Machine-learning estimates, not calculations

{"formula": "monoclinic HfO2", "case": "P_O-Sn_Hf pair", "xc": "surrogate HSE06", "charge-neutral pair binding energy [eV]": 0.69}